Surrogate-model predictions

SrSe(100)/AuI(001) interface / ML-r²SCAN+rVV10 / work of separation: 0.26 J/m²
Im-3m Ta(110) on P63/mmc La(0001) / ML-r²SCAN+rVV10 / work of separation: 2.83 J/m²